Estimates, from a fitted model

For each compound: ML-estimated elastic constant C33 [GPa]; ML-estimated bulk modulus B [GPa]
Ba4CeGe3O12: 142, 85
Zn2Ga2O5 (zinc gallium oxide): 272, 171
Ce2CdIn intermetallic: 71, 47.3
Nd0.25La0.75: 53, 28.7
InAg9As4S13: 61, 37.6
SmNiGa intermetallic: 117, 86
Pr3NiTl3Ge2 (praseodymium nickel thallium germanide): 116, 69
AlC6 (P6/mmm): 164, 153
Cs3N (cesium nitride): 24.1, 10.3
BiBr3O9: 51, 33.4
SiO0.8Te1.2: 39.0, 17.1
KNa2Yb3Eu2F18: 113, 65
NiS3C: 64, 36.8
DyAl4Cr2Ge6: 215, 105
RbNiO3 (rubidium nickel oxide): 80, 38.2
MoC (molybdenum carbide): 818, 351
GeNBr (P4/nmm): 47.9, 29.6
HoNb3SbTe7: 137, 74
KP(HS2)2: 20.1, 14.2
CeSb2Ru2: 139, 95
Fe0.55Mg0.45O2 (iron magnesium oxide) (P42/mnm): 156, 78
Se0.2Te0.8O2: 96, 51
Ti0.75Al0.25B1.97 (titanium aluminum boride): 426, 218
Al0.92Sc0.08N (aluminum scandium nitride) (P63mc): 325, 193
CsCr2Ag3O8 (cesium chromium silver oxide): 68, 41.7
CsYbF4: 78, 41.8
HoNi2B2O: 311, 193
F2: 11.0, 4.01
TbSiNi2Te2: 99, 61
CaIF: 20.7, 24.4
AsLuSiO6: 268, 173